Values estimated by a neural network for real and hypothetical materials:

When the (0001) surface of silver telluride Ag8Te (P-3m1) is calculated with ML-r2SCAN+rVV10, the WF is 4.75 eV.
We ran ML-r2SCAN+rVV10 on the (110) surface of barium palladium arsenide Ba3Pd2As2 (Immm) and found that its WF is 2.72 eV.